Learned estimates of DFT results for materials that may not exist:

* tetragonal Co2La2Ni2Pd9Sr (P-4m2): ML-r2SCAN interband contribution to ε2 at 2 eV 21
* orthorhombic GaMo5Pd6 (Immm): ML-r2SCAN interband contribution to ε2 at 2 eV 31